Pt4AuZn [Cmmm], Zn and Pt on each other's sites, charge: 0; ML-r2SCAN meta-GGA; energy cost of swapping two nearby atoms: 0.3 eV
tetragonal GaZn5 [P4/mmm], Ga/Zn site exchange, charge: 0; ML-r2SCAN meta-GGA; energy cost of swapping two nearby atoms: 0.0 eV
orthorhombic Ga3Ru5 [Pbam], Ru/Ga site exchange, charge: 0; ML-r2SCAN meta-GGA; energy cost of swapping two nearby atoms: 0.3 eV
Ag2PtO2 [Pm], Ag and Pt on each other's sites, charge: 0; ML-r2SCAN meta-GGA; energy cost of swapping two nearby atoms: 0.9 eV
triclinic Te3SO8 [P-1], O/S site exchange, charge: 0; ML-r²SCAN+rVV10; energy cost of swapping two nearby atoms: 8.0 eV
tetragonal SnPtPdNi [P4/nmm], Pt/Pd site exchange, charge: 0; ML-r2SCAN meta-GGA; energy cost of swapping two nearby atoms: 0.2 eV
monoclinic Ag3P11 [Cm], P/Ag site exchange, charge: 0; ML-r2SCAN meta-GGA; energy cost of swapping two nearby atoms: 2.1 eV
cubic Si2FeSn [Fm-3m], Fe/Sn site exchange, charge: 0; ML-r2SCAN meta-GGA; energy cost of swapping two nearby atoms: 2.1 eV
orthorhombic AlIrSn [Pnma], Al/Sn site exchange, charge: 0; ML-r2SCAN meta-GGA; energy cost of swapping two nearby atoms: 0.6 eV
Y3Al [I4/mcm], Al and Y on each other's sites, charge: 0; ML-r2SCAN meta-GGA; energy cost of swapping two nearby atoms: 1.6 eV
monoclinic La6Sb2Te3S [C2/m], S/Te site exchange, charge: 0; ML-r²SCAN+rVV10; energy cost of swapping two nearby atoms: 0.2 eV
MgCr2O7 [Pa-3], Cr and Mg on each other's sites, charge: 0; ML-r2SCAN meta-GGA; energy cost of swapping two nearby atoms: 3.5 eV
CoZnSn [F-43m], Sn and Zn on each other's sites, charge: 0; ML-r2SCAN meta-GGA; energy cost of swapping two nearby atoms: 0.5 eV
tetragonal In2BeSiN4 [I-42m], In/Be site exchange, charge: 0; ML-r2SCAN meta-GGA; energy cost of swapping two nearby atoms: -0.1 eV
orthorhombic MnRe7B16 [Pmma], Mn/B site exchange, charge: 0; ML-r2SCAN meta-GGA; energy cost of swapping two nearby atoms: 3.5 eV
TiNbVIr [F-43m], Ir and Nb on each other's sites, charge: 0; ML-r2SCAN meta-GGA; energy cost of swapping two nearby atoms: 0.7 eV
cubic AuNb6Ta [Pm-3], Au/Nb site exchange, charge: 0; ML-r2SCAN meta-GGA; energy cost of swapping two nearby atoms: 0.4 eV
cubic WNiSr2O6 [Fm-3m], Ni/W site exchange, charge: 0; ML-r²SCAN+U; energy cost of swapping two nearby atoms: 3.6 eV
triclinic Ni4Cu5In4V2O18 [P1], In/Ni site exchange, charge: 0; ML-r²SCAN+U; energy cost of swapping two nearby atoms: -0.1 eV
tetragonal AuIn2Ti15Sc8Mg4 [P4/mmm], Au/Mg site exchange, charge: 0; ML-r2SCAN meta-GGA; energy cost of swapping two nearby atoms: 0.2 eV
cubic Bi32Ni9Hf3As2 [I-43m], Ni/Hf site exchange, charge: 0; ML-r²SCAN+rVV10; energy cost of swapping two nearby atoms: 2.1 eV
Pt3Sn [Pnma], Sn and Pt on each other's sites, charge: 0; ML-r2SCAN meta-GGA; energy cost of swapping two nearby atoms: 1.8 eV
IrW2O8 [P-3m1], W and Ir on each other's sites, charge: 0; ML-r²SCAN+rVV10; energy cost of swapping two nearby atoms: 1.9 eV
cubic AgSrAsS3 [P213], Ag/As site exchange, charge: 0; ML-r2SCAN meta-GGA; energy cost of swapping two nearby atoms: 1.3 eV
monoclinic GeSi9 [C2/m], Si/Ge site exchange, charge: 0; ML-r2SCAN meta-GGA; energy cost of swapping two nearby atoms: 0.0 eV
cubic AlMn [Pm-3m], Al/Mn site exchange, charge: 0; ML-r2SCAN meta-GGA; energy cost of swapping two nearby atoms: 0.9 eV
orthorhombic Sn11Zn3 [Immm], Sn/Zn site exchange, charge: 0; ML-r2SCAN meta-GGA; energy cost of swapping two nearby atoms: 0.2 eV
cubic Al3Li4Ge3O12Br [P-43n], Al/Ge site exchange, charge: 0; ML-r2SCAN meta-GGA; energy cost of swapping two nearby atoms: 0.9 eV
tetragonal AlCu2BS4 [I-4], Al/B site exchange, charge: 0; ML-r2SCAN meta-GGA; energy cost of swapping two nearby atoms: 0.2 eV
cubic MoTa [Fd-3m], Ta/Mo site exchange, charge: 0; ML-r2SCAN meta-GGA; energy cost of swapping two nearby atoms: 0.1 eV
Y3Pt3Zn [Pbcn], Zn and Pt on each other's sites, charge: 0; ML-r2SCAN meta-GGA; energy cost of swapping two nearby atoms: 1.0 eV
orthorhombic RhW [Pmma], Rh/W site exchange, charge: 0; ML-r2SCAN meta-GGA; energy cost of swapping two nearby atoms: 1.0 eV